Task: estimate the ML-r²SCAN result for Al2SiO5 in Cmcm, orthorhombic.
Answer: ωLO,max at Γ 1101 1/cm

Task: estimate the ML-r²SCAN+rVV10 result for La4Bi2W3 in Cmce, orthorhombic.
Answer: solar-weighted absorptance of an optically thick sample 49.2 %